Surrogate-model predictions for real and hypothetical materials (not simulated directly):

Calculations on the PtSe₂ monolayer/Zn(10-10) interface with ML-r2SCAN+rVV10 yield a work of adhesion W_adh for rigid separation of 0.50 J m⁻².

Calculations on monolayer HfS2 on Fe(110) with ML-r2SCAN+rVV10 yield a work of adhesion W_adh for rigid separation of 1.65 J m⁻².

Calculations on the GaS monolayer/VSe₂ interface with ML-r2SCAN+rVV10 yield a work of adhesion W_adh for rigid separation of 0.26 J m⁻².

Calculations on the MoSi₂N₄ monolayer/Ag(111) interface with ML-r2SCAN+rVV10 yield a work of adhesion W_adh for rigid separation of 0.45 J m⁻².

With ML-r2SCAN+rVV10, we obtain for monolayer MoS2 on In(101) a work of adhesion W_adh for rigid separation of 0.46 J m⁻².

Calculations on monolayer SnS on TaN(100) with ML-r2SCAN+rVV10 yield a work of adhesion W_adh for rigid separation of 2.64 J m⁻².

With ML-r2SCAN+rVV10, we obtain for the InSe monolayer/Rh(110) interface a work of adhesion W_adh for rigid separation of 1.97 J m⁻².

With ML-r2SCAN+rVV10, we obtain for the SnS monolayer/W(110) interface a work of adhesion W_adh for rigid separation of 3.77 J m⁻².

With ML-r2SCAN+rVV10, we obtain for the phosphorene monolayer/Rh(111) interface a work of adhesion W_adh for rigid separation of 3.84 J m⁻².

With ML-r2SCAN+rVV10, we obtain for the BiOCl monolayer/ZrC(100) interface a work of adhesion W_adh for rigid separation of 0.39 J m⁻².

Calculations on the Sb₂Te₃ monolayer/NbC(100) interface with ML-r2SCAN+rVV10 yield a work of adhesion W_adh for rigid separation of 0.68 J m⁻².

Calculations on the MoSSe monolayer (S side down)/ZrSiTe interface with ML-r2SCAN+rVV10 yield a work of adhesion W_adh for rigid separation of 0.29 J m⁻².

Calculations on monolayer arsenene on Au(110) with ML-r2SCAN+rVV10 yield a work of adhesion W_adh for rigid separation of 1.00 J m⁻².

Calculations on monolayer Sb2Te3 on W(110) with ML-r2SCAN+rVV10 yield a work of adhesion W_adh for rigid separation of 3.14 J m⁻².

Calculations on monolayer MoSSe (S side down) on TiS2 with ML-r2SCAN+rVV10 yield a work of adhesion W_adh for rigid separation of 0.29 J m⁻².

With ML-r2SCAN+rVV10, we obtain for the α-In₂Se₃ monolayer (tetrahedral In down)/PdTe₂ interface a work of adhesion W_adh for rigid separation of 0.28 J m⁻².